Estimated by a model fitted to DFT

According to surrogate HSE06, a complex of substitutional Sc on the Si sublattice and Si at a Zr site in ZrSiO4 in I41/amd (remark: shallow levels aren't counted) has a -2/-3 thermodynamic level below the CBM of 0.67 eV.